K5TbCrF14 [P21/c] / ML-HSE06 (remark: 4f levels left out) / estimated VBM–CBM gap: 2.0 eV
Cs2Y3Mn4Ag3GeCl24 [P3m1] / ML-HSE06 / estimated VBM–CBM gap: 4.2 eV
Hg<sub>3</sub>Zn<sub>3</sub>Se<sub>4</sub>S<sub>2</sub> [I-42d] / ML-HSE06 / estimated VBM–CBM gap: 1.2 eV
MnSe<sub>3</sub>O<sub>9</sub> [Cc] / ML-HSE06 / estimated VBM–CBM gap: 3.4 eV
LiBaCuSnTe<sub>4</sub> [I-4] / ML-HSE06 / estimated VBM–CBM gap: 0.9 eV
NaHgRb<sub>2</sub>Cl<sub>8</sub> [R-3] / ML-HSE06 / estimated VBM–CBM gap: 0.2 eV
Ti<sub>15</sub>H<sub>15</sub>Cl<sub>2</sub>N<sub>3</sub>O<sub>4</sub> [P-1] / ML-HSE06 / estimated VBM–CBM gap: 0.0 eV
LaAsTe [Pnma] / ML-HSE06 / estimated VBM–CBM gap: 0.4 eV
Fr2KEuBr6 [Fm-3m] / ML-HSE06 / estimated VBM–CBM gap: 1.8 eV
Rb<sub>3</sub>Ga<sub>5</sub>As<sub>14</sub> [P23] / ML-HSE06 / estimated VBM–CBM gap: 1.4 eV
Ca<sub>6</sub>PuPa<sub>4</sub>GaN<sub>12</sub> [Pmmn] / ML-HSE06 / estimated VBM–CBM gap: 0.4 eV
C<sub>12</sub>H<sub>7</sub>FeNO<sub>3</sub>S<sub>3</sub> [P2<sub>1</sub>] / ML-HSE06 / estimated VBM–CBM gap: 2.3 eV